{"formula": "MnTlBiCl6", "sg": "P-31m", "xc": "ML-r2SCAN+U+rVV10", "predicted lowest direct bandgap [eV]": 3.49}
{"formula": "barium calcium tungsten oxide", "sg": "Pmmn, No. 59", "xc": "ML-r2SCANh", "predicted lowest direct bandgap [eV]": 4.08}
{"formula": "ReBTeF7", "sg": "P4mm, No. 99", "xc": "ML-r2SCAN+rVV10", "predicted lowest direct bandgap [eV]": 1.85}
{"formula": "AuRhBr5 (gold rhodium bromide)", "sg": "C2/c, No. 15", "xc": "ML-r2SCAN", "predicted lowest direct bandgap [eV]": 0.42}
{"formula": "Ca2BrCl5", "sg": "Amm2, No. 38", "xc": "ML-r2SCAN+rVV10", "predicted lowest direct bandgap [eV]": 2.70}
{"formula": "ZrHg3S2Cl6", "sg": "P21/c, No. 14", "xc": "ML-HSE06", "predicted lowest direct bandgap [eV]": 4.05}
{"formula": "Cs2HgSnS4", "sg": "I-42m", "xc": "ML-r2SCAN+rVV10", "predicted lowest direct bandgap [eV]": 2.49}
{"formula": "YCu5O4 (yttrium copper oxide)", "sg": "C2/c, No. 15", "xc": "ML-HSE06", "predicted lowest direct bandgap [eV]": 2.39}